Estimates, from a fitted model

The ML-estimated CTE of ScC3O9, for what it's worth, is 1.5 10⁻⁶/K.